Estimated by a model fitted to DFT

Formula, Method, Remark, Interfacial work of separation [J/m^2]
Cmcm ZrGe2(021) on P63/mmc C(0001), ML-predicted r²SCAN+rVV10, -, 0.42
Pm-3n V3Sb(100) on P6/mmm ZrB2(10-11), ML-predicted r²SCAN+rVV10, -, 3.67
orthorhombic Ag3PSe4(110) on top of wurtz-stannite Cu2CdSiSe4(110), ML-predicted r²SCAN+rVV10, -, 0.51
bcc Nb(110) on top of rhombohedral Ga2O3(01-12), ML-predicted r²SCAN+rVV10, this method failed a lab check: work of separation, 2.97
tetragonal Nb4O5(100) on top of B2 VTc(110), ML-predicted r²SCAN+rVV10, -, 3.93
I-42d AgInTe2(001) on Pnnm CaBr2(010), ML-predicted r²SCAN+rVV10, -, 0.38
cubic SrPd2(100) on top of tetragonal LiOH(001), ML-predicted r²SCAN+rVV10, this method failed a lab check: work of separation, 0.9
cubic TmAu(110) on top of hexagonal BaAgP(10-10), ML-predicted r²SCAN+rVV10, this method failed a lab check: work of separation, 1.31
P63/mmc Ru(0001) on R-3m Bi2Te2S(0001), ML-predicted r²SCAN+rVV10, this method failed a lab check: work of separation, 1.65
hexagonal TaSi2(0001) on top of CsCl-type SmRh(111), ML-predicted r²SCAN+rVV10, -, 3.88
C2/m MgV2O6(10-1) on R-3m RbLuO2(0001), ML-predicted r²SCAN+rVV10, -, 0.55
tetragonal Mn3Ga(001) on top of orthorhombic Sr2Sn(001), ML-predicted r²SCAN+rVV10, this method failed a lab check: work of separation, 1.46
orthorhombic CaTiO3(100) on top of tetragonal ZnSiAs2(110), ML-predicted r²SCAN+rVV10, -, 1.43
rutile IrO2(110) on top of cubic MgSe2(110), ML-predicted r²SCAN+rVV10, this method failed a lab check: work of separation, 2.53
Fd-3m Ti2C(100) on Fd-3m ZnRh2O4(100), ML-predicted r²SCAN+rVV10, this method failed a lab check: work of separation, 6.46
FeB-structured TiSi(001)–La(001) interface, ML-predicted r²SCAN+rVV10, "this method has passed no lab check, and failed one on pairs that react", 2.32
tetragonal NbTe4(100) on top of tetragonal CdZnTe2(100) [zincblende (110)], ML-predicted r²SCAN+rVV10, this method failed a lab check: work of separation, 0.34
Si-terminated FeSi-structured CoSi(111)–Ir(001) interface, ML-predicted r²SCAN+rVV10, "this method has passed no lab check, and failed one on pairs that react", 5.02
β-YSF(0001) on top of rhombohedral RbSmO2(10-14), ML-predicted r²SCAN+rVV10, -, 1.13
δ-Ni2Si(100) on top of cubic BaS(100), ML-predicted r²SCAN+rVV10, this method failed a lab check: work of separation, 1.15
TaN-terminated TaN(0001) (ε-TaN type)–Pt3Sn(111) interface, ML-predicted r²SCAN+rVV10, "this method has passed no lab check, and failed one on pairs that react", 2.31
cubic TiIr3(100) on top of cubic ZrMo2(100), ML-predicted r²SCAN+rVV10, -, 6.01
cubic V3Ge(100) on top of cubic ScS(100), ML-predicted r²SCAN+rVV10, -, 1.77
P63/mmc Re(0001) on Fm-3m BaF2(111), ML-predicted r²SCAN+rVV10, this method failed a lab check: work of separation, 0.69
hexagonal WC(10-10) on top of AuCu3-type TmIn3(100), ML-predicted r²SCAN+rVV10, -, 3.06
P4/mmm MnIr(110) on Cc Cu2GeSe3(010), ML-predicted r²SCAN+rVV10, this method failed a lab check: work of separation, 2.51
tetragonal CuAu(001) on top of hexagonal Ti5Si3(10-10), ML-predicted r²SCAN+rVV10, -, 4.06
B20 PdGa(110) on top of spinel ZnAl2S4(110), ML-predicted r²SCAN+rVV10, this method failed a lab check: work of separation, 1.08
I4/mmm Pt2Si(100) on P63/mcm Hf5Ge3(10-11), ML-predicted r²SCAN+rVV10, -, 3.47
bcc V(110) on top of B2 TiRe(110), ML-predicted r²SCAN+rVV10, -, 5.67
cubic ZrRh3(100) on top of cubic GaAs(100), ML-predicted r²SCAN+rVV10, this method failed a lab check: work of separation, 3.55
Pt(111) on MoO3(100) (molybdite structure), ML-predicted r²SCAN+rVV10, this method failed a lab check: a work of adhesion's change between two substrates, 0.67